Output of a DFT surrogate.

Li<sub>12</sub>ZrMn<sub>3</sub>Si<sub>2</sub>O<sub>18</sub> (Pm) by ML-r2SCAN+U → electron effective mass 4.3 electron masses
Li<sub>2</sub>MgSiO<sub>4</sub> (Pc) by ML-DFT-r2SCAN → electron effective mass 0.52 electron masses
Tb<sub>2</sub>MoO<sub>4</sub>(SeO<sub>3</sub>)<sub>2</sub> (P-1) by ML-DFT-r2SCAN → electron effective mass 7.9 electron masses
Ba<sub>9</sub>Ca<sub>3</sub>Sn<sub>4</sub>Ge<sub>2</sub> (P2<sub>1</sub>/c) by ML-DFT-r2SCAN → electron effective mass 0.52 electron masses
Cs<sub>2</sub>MnP<sub>2</sub>Se<sub>6</sub> (P2<sub>1</sub>/c) by ML-r2SCAN+rVV10 → electron effective mass 2.49 electron masses
Lu<sub>15</sub>YO<sub>16</sub>Se<sub>8</sub> (Cm) by ML-r2SCAN, without spin-orbit coupling, over all directions → electron effective mass 0.72 electron masses
SrMgGe2As4Ir2 (P21) by ML-r2SCAN+rVV10 → electron effective mass 0.48 electron masses
Ba<sub>2</sub>UNpO<sub>6</sub> (P-1) by ML-r2SCAN+U → electron effective mass 1.45 electron masses